crystal  theory  remark  ΦBn [eV]
monolayer palladium disulfide contacted by thallium(0001)  ML-r2SCAN+rVV10 with HSE06 band edges  this method failed a lab check  0.4
monolayer α-In2Se3 (octahedral In down) on Co(0001)  ML-r2SCAN+rVV10 with HSE06 band edges  this method failed a lab check  -0.3
monolayer antimony telluride contacted by cobalt(10-10)  ML-r2SCAN+rVV10 with HSE06 band edges  this method failed a lab check  -0.3
monolayer germanium selenide contacted by gold(100)  ML-r2SCAN+rVV10 with HSE06 band edges  this method failed a lab check  1.0
monolayer PtTe2 on Mg(0001)  ML-r2SCAN+rVV10 with HSE06 band edges  this method failed a lab check  0.8
monolayer platinum ditelluride contacted by PtTe  ML-r2SCAN+rVV10 with HSE06 band edges  this method failed a lab check  0.8
monolayer MoSSe (S side down) contacted by aluminum(100)  ML-r2SCAN+rVV10 with HSE06 band edges  this method failed a lab check  0.4
monolayer molybdenum diselenide contacted by platinum ditelluride  ML-r2SCAN+rVV10 with HSE06 band edges  this method failed a lab check  0.6
monolayer WSSe (S side down) on Mo(111)  ML-r2SCAN+rVV10 with HSE06 band edges  this method failed a lab check  0.6
monolayer SnS on Rh(111)  ML-r2SCAN+rVV10 with HSE06 band edges  this method failed a lab check  0.8
monolayer WSSe (Se side down) contacted by Td-WTe2  ML-r2SCAN+rVV10 with HSE06 band edges  this method failed a lab check  1.3
monolayer MoS2 on As(01-12)  ML-r2SCAN+rVV10 with HSE06 band edges  this method failed a lab check  0.4
monolayer tin monoxide contacted by gold(110)  ML-r2SCAN+rVV10 with HSE06 band edges  this method failed a lab check  1.6
monolayer gallium(II) sulfide contacted by molybdenum disilicide (110)  ML-r2SCAN+rVV10 with HSE06 band edges  this method failed a lab check  0.5
monolayer bismuth telluride contacted by gallium(010)  ML-r2SCAN+rVV10 with HSE06 band edges  this method failed a lab check  -0.7
monolayer GeS on ZrSiS  ML-r2SCAN+rVV10 with HSE06 band edges  this method failed a lab check  1.6